Estimated by a model fitted to DFT

compound, method, separation work [J/m^2]
I-42m V3S(110) on Pm-3m LaSn3(100), surrogate r2SCAN+rVV10, 1.96